Wherever a method is named below, the value is a machine-learned estimate of what it would give, not a calculation or measurement. Some random noise has been added.

ML-predicted r2SCAN puts the minimum segregation energy (interface minus semiconductor interior, at the most favourable site) for the Au interstitial at the HfSi/SiGe(001) interface (remark: an idealized interface) at -2.7 eV.
ML-predicted HSE06 | a single In vacancy and B at a site normally held by Ga in adjacent positions in the InGaAs2 lattice (remark: all defects neutral) | pair binding energy | 0.2 eV
Our ML-predicted r2SCAN+rVV10 estimate of the relaxed work of adhesion for a layer of Ag(001) on a substrate of C49-type TiSi2(111) with F at an areal density of 4.9 nm^-2 sandwiched between them (remark: this method has passed no lab check, and failed one on pairs that react) is 1.1 J/m².
The segregation energy (final minus initial energy as the dopant leaves the semiconductor interior for the best interface site) for substitutional In on the Si site in the interfacial region of RhSi/Si(001) (remark: an idealized interface), according to ML-predicted r2SCAN, is -2.01 eV.
With the ML-predicted HSE06 functional, the defect-pair binding energy for the first-neighbour pair formed by one As atom in place of a host Si atom and a single Ba atom replacing Ge in SiGe, ordered as zinc blende (the real alloy is random) (remark: all defects neutral) works out to 1.62 eV.
Here the relaxed work of separation (impurity left on the energetically preferred surface) for ZrSiO4(100) (zircon structure) covered first with C at 0.87 monolayer coverage and then with Pt(001) (remark: not checked against measurements) is given by ML-predicted r2SCAN as 0.15 J/m².
In the case of interstitial Ag attached to a monovacancy with one P substituted in its first shell in Ge (Fd-3m), the interstitial detachment energy (cost of moving the added interstitial far from the cluster, all species neutral) from ML-predicted HSE06 is 3.3 eV.
If you need the segregation energy (minimum dopant energy over interface sites minus its energy within the semiconductor) for one Pt atom in an interstitial position in the interfacial region of Zn/Si(111) (remark: an idealized interface), ML-predicted r2SCAN gives -2.4 eV.
When Mo(110) deposited over N impurities at 7.8e14 cm⁻² on N-ended ε-Fe2N-type Ta2N(11-21) (remark: not checked against measurements) is treated with ML-predicted r2SCAN, the interfacial work of separation (both surfaces relaxed, impurity retained by the one that binds it more strongly) is about 2.9 J/m².
Density functional theory with ML-predicted r2SCAN puts the bulk-to-interface segregation energy for interstitial Li where ZrNi3 meets Si(001) (remark: an idealized interface) at -0.5 eV.
Note that the ML-predicted HSE06 defect-pair binding energy for an extra Pd atom between lattice sites and Na at an interstitial site on neighbouring sites in cubic BN (remark: all defects neutral) is 3.9 eV.
The table lists the ML-predicted HSE06 binding energy (separated minus paired, all defects neutral) for the first-neighbour pair formed by interstitial Co and a single H interstitial in crystalline InGaZnO4, with Ga and Zn ordered in rows as 0.4 eV.
If you need the neutral complex binding energy for the nearest-neighbour configuration of one Cl atom in place of a host Ge atom and a substitutional Hf atom in germanium, ML-predicted HSE06 gives 2.34 eV.
